- cubic GaAs(110) with an orthorhombic Gd3NbO7(010) overlayer: ML-r2SCAN+rVV10 with HSE06 band edges (remark: 4f levels left out) valence band step from GaAs to Gd3NbO7 -2.11 eV
- P21/m Bi2In4S9(100) on P21/m HfS3(001): ML-r2SCAN+rVV10 with HSE06 band edges valence band step from HfS3 to Bi2In4S9 -0.41 eV
- cubic MgSe(100) with a rhombohedral LiCoO2(10-14) overlayer: ML-r2SCAN+rVV10 with HSE06 band edges valence band step from MgSe to LiCoO2 -1.33 eV
- orthorhombic FeSe2(010) with a rock-salt MgO(100) overlayer: ML-r2SCAN+rVV10 with HSE06 band edges valence band step from FeSe2 to MgO -0.91 eV
- orthorhombic CaCl2(010) with a triclinic HfZrO4(101) [baddeleyite (-101)] overlayer: ML-r2SCAN+rVV10 with HSE06 band edges valence band step from CaCl2 to HfZrO4 0.12 eV
- stannite Cu2CdSnTe4(001) with an orthorhombic ScAlN2(100) [wurtzite (11-20)] overlayer: ML-r2SCAN+rVV10 with HSE06 band edges valence band step from Cu2CdSnTe4 to ScAlN2 -1.00 eV
- trigonal SiO2(01-11) with an orthorhombic Cd2GeAs4(001) overlayer, fit 3: ML-r2SCAN+rVV10 with HSE06 band edges valence band step from SiO2 to Cd2GeAs4 3.99 eV
- P-3m1 Ag2BaS2(0001) on Fm-3m ZrO2(110): ML-r2SCAN+rVV10 with HSE06 band edges valence band step from ZrO2 to Ag2BaS2 1.29 eV
- cubic AlAs(110) with a cubic Li2S(111) overlayer: ML-r2SCAN+rVV10 with HSE06 band edges valence band step from AlAs to Li2S -0.96 eV
- cubic AgCl(110) with an orthorhombic SrZrO3(001) overlayer: ML-r2SCAN+rVV10 with HSE06 band edges valence band step from AgCl to SrZrO3 -0.73 eV
- Pbcn CaB2O4(001) on P21 Te2O5(001): ML-r2SCAN+rVV10 with HSE06 band edges valence band step from Te2O5 to CaB2O4 0.53 eV
- Pm-3m RbHgF3(110) on R-3c Al2O3(01-12): ML-r2SCAN+rVV10 with HSE06 band edges valence band step from Al2O3 to RbHgF3 0.42 eV